Surrogate-model predictions

{"compound": "Cd(0001) on In2O3(11−20) (corundum structure)", "method": "ML-predicted r2SCAN+rVV10", "remark": "this method failed a lab check: a work of adhesion's change between two substrates", "W_sep [J/m2]": 0.89}
{"compound": "Pm-3m TiRu(111) on P63/m Nb3Te4(10-10)", "method": "ML-predicted r2SCAN+rVV10", "W_sep [J/m2]": 2.97}
{"compound": "LaInO3(001) (Pnma) on a Bi2Al4O9(100) (Pbam) substrate", "method": "ML-predicted r2SCAN+rVV10", "W_sep [J/m2]": 0.67}
{"compound": "ZrGe2(001) (Cmcm) on a V2GaC(0001) (P63/mmc) substrate", "method": "ML-predicted r2SCAN+rVV10", "W_sep [J/m2]": 3.94}
{"compound": "Hf2Si(001) (I4/mcm) on a TmIn3(110) (Pm-3m) substrate", "method": "ML-predicted r2SCAN+rVV10", "W_sep [J/m2]": 2.88}
{"compound": "ZnSiAs2(110) (I-42d) on an InSb(110) (F-43m) substrate", "method": "ML-predicted r2SCAN+rVV10", "W_sep [J/m2]": 0.69}
{"compound": "P-3m1 Ta2C(0001) on Ibam Ti6Ge5(010)", "method": "ML-predicted r2SCAN+rVV10", "W_sep [J/m2]": 4.27}
{"compound": "ZrTe2(0001) (P-3m1) on a Zr5Te6(10-10) (P-3m1) substrate", "method": "ML-predicted r2SCAN+rVV10", "W_sep [J/m2]": 0.29}
{"compound": "TaAs(103) (I41md) on a GeF2(100) (P212121) substrate", "method": "ML-predicted r2SCAN+rVV10", "remark": "this method failed a lab check: work of separation", "W_sep [J/m2]": 0.69}
{"compound": "HfTe3(001) (P21/m) on a Pb2O3(100) (P21/c) substrate", "method": "ML-predicted r2SCAN+rVV10", "remark": "this method failed a lab check: work of separation", "W_sep [J/m2]": 0.37}
{"compound": "FeRh(100) (Pm-3m) on a ZrO2(110) (P21/c) substrate", "method": "ML-predicted r2SCAN+rVV10", "remark": "this method failed a lab check: work of separation", "W_sep [J/m2]": 1.69}
{"compound": "Nb3Au(100) (Pm-3n) on a ZrO2(100) (Pca21) substrate", "method": "ML-predicted r2SCAN+rVV10", "remark": "this method failed a lab check: work of separation", "W_sep [J/m2]": 2.71}
{"compound": "interface between Al3Sc(111) and OsO2(110) (rutile type)", "method": "ML-predicted r2SCAN+rVV10", "remark": "this method has passed no lab check, and failed one on pairs that react", "W_sep [J/m2]": 3.47}
{"compound": "I4/mmm In(101) on Pm-3m ZrIr3(100)", "method": "ML-predicted r2SCAN+rVV10", "W_sep [J/m2]": 3.74}
{"compound": "Pm-3m PrCd(100) on R32 Ni3Se2(11-20)", "method": "ML-predicted r2SCAN+rVV10", "W_sep [J/m2]": 3.33}
{"compound": "NdCd(100) (Pm-3m) on a WC(10-10) (P-6m2) substrate", "method": "ML-predicted r2SCAN+rVV10", "W_sep [J/m2]": 3.5}
{"compound": "WN(0001) (P-6m2) on a PrMg2(111) (Fd-3m) substrate", "method": "ML-predicted r2SCAN+rVV10", "W_sep [J/m2]": 4.28}
{"compound": "Cr5B3(101) (I4/mcm) on a K2MgH4(001) (I4/mmm) substrate", "method": "ML-predicted r2SCAN+rVV10", "remark": "this method failed a lab check: work of separation", "W_sep [J/m2]": 0.77}
{"compound": "P63mc InN(10-10) on Cmcm BaPdS2(010)", "method": "ML-predicted r2SCAN+rVV10", "W_sep [J/m2]": 1.67}
{"compound": "MgSe(100) (Fm-3m) on a SrMoO4(001) (I41/a) substrate", "method": "ML-predicted r2SCAN+rVV10", "W_sep [J/m2]": 0.99}
{"compound": "SrTl(100) (Pm-3m) on an InS(100) (Pnnm) substrate", "method": "ML-predicted r2SCAN+rVV10", "remark": "this method failed a lab check: work of separation", "W_sep [J/m2]": 2.2}
{"compound": "Pm-3m LaPb3(111) on Fd-3m LiGa(111)", "method": "ML-predicted r2SCAN+rVV10", "W_sep [J/m2]": 0.89}
{"compound": "interface between AgMg(110) and Ta-terminated TaN(0001) (ε-TaN structure)", "method": "ML-predicted r2SCAN+rVV10", "remark": "this method has passed no lab check, and failed one on pairs that react", "W_sep [J/m2]": 3.62}
{"compound": "AuSn4(001) (Ccce) on a CaPtF6(01-12) (R-3) substrate", "method": "ML-predicted r2SCAN+rVV10", "remark": "this method failed a lab check: work of separation", "W_sep [J/m2]": 0.69}